Estimates, from a fitted model

Columns: ML-estimated bulk modulus [GPa]; ML-estimated ΔH_f [eV/atom]; ML-estimated rigidity [GPa]; ML-estimated volume per atom V₀ [Å^3]
PtF6, 18.8, -1.1, 11.7, 13.46
HfFe2O5, 182, -2.5, 78, 11.35
CoGa2Se4, 44.3, -0.65, 23.8, 23.3
CaFe2S3, 55, -1.1, 27.4, 18.86
Pb0.9Nd0.1WO4, 66, -2.0, 27.0, 14.81
Cd3O9Ru2Sm, 161, -1.7, 53, 12.43
RuPbIO2, 54, -1.0, 24.8, 19.78
NaY5SbN9O33, 42.9, -1.3, 16.4, 12.83
Sm0.08Ho0.92, 41.4, -0.06, 24.8, 31.2
Tm2Hf12P7, 142, -1.2, 83, 18.62
K3B5H2O10, 36.6, -2.4, 20.9, 11.73
Bi1.37Sb0.55Pt0.94Pd0.06, 119, -0.37, 38.4, 24.4
HoCo6P6, 182, -0.72, 111, 12.47
Lu0.3Tb0.7VO4, 132, -3.2, 52, 13.41
ZrSiHgO5, 123, -2.7, 53, 12.71
Ti5P3, 154, -1.2, 78, 14.77
NaPO2, 35.8, -2.2, 19.7, 13.83
NiTeH2O5, 92, -1.2, 49.8, 9.57
Ta0.13W0.87, 294, -0.07, 152, 16.05
Er0.7Ho0.3, 43.3, -0.09, 27.2, 30.7
Ca3HfNiF12, 79, -3.8, 37.0, 12.86
PdSi2, 139, -0.33, 46.9, 15.36
K3Si4F19, 15.4, -3.4, 10.8, 14.28
BiMoO3, 144, -1.6, 64, 12.96
CrAs2, 121, -0.22, 83, 16.08
K0.64Na1.36MgC2O6, 61, -2.1, 34.1, 11.23
Li3Sb0.9Si0.1, 27.8, -0.65, 26.7, 18.20
Ge0.7968Pb0.1992O0.966Br0.038, 46.3, -1.4, 25.1, 16.93
ErCr6Si6, 154, -0.38, 117, 13.32
TaVW, 243, -0.06, 76, 16.01
Sc3Si, 75, -0.62, 46.4, 21.1
EuO3Ru, 193, -2.3, 72, 11.75